Estimates, from a fitted model

compound | ML-estimated bulk modulus B [GPa]
CsZr4Sb3P7, 60
SrGd2Fe2O7, 160
Ba0.42Ni4Sb4Sn8, 81
As0.32P0.68 [Cmce], 29.9
NaC4SO3F9 [P-1], 10.4
BaHo2Si3O10, 105
Ta2H (ditantalum hydride), 207
La3Zn2O7, 126
Mo4O7 [P21/c], 227
Mn2Y2S7, 65
Ba6Mn9Si2O28, 114
Na2MgRuO6, 88
Ca3MgNb2O9, 144
Sr3EuCrO6, 118
FeGe2O5, 164
BiSiTe, 28.2